formula  space group  theory  SOC-induced conduction-band spin splitting [meV]
triclinic C$_{10}$H$_{12}$AgBr$_7$O$_3$  P-1  ML-r²SCAN with spin–orbit coupling  0
monoclinic C$_{10}$H$_{10}$Cl$_2$N$_6$O$_2$Ca  P2$_1$/m  ML-r²SCAN with spin–orbit coupling  0
Rb2CeLi2Se4  C2/m  ML-r²SCAN with spin–orbit coupling  0
rhombohedral TlAsCl$_6$  R-3m  ML-r²SCAN with spin–orbit coupling  0
triclinic C$_{26}$H$_{42}$Cl$_4$N$_4$O  P1  ML-r²SCAN with spin–orbit coupling  0
triclinic GaInZnTeS$_3$  P1  ML-r²SCAN with spin–orbit coupling  3
orthorhombic K$_2$GeSb$_2$  Ibam  ML-r²SCAN with spin–orbit coupling  0
orthorhombic NaYSrSeS$_2$  Cmcm  ML-r²SCAN with spin–orbit coupling  0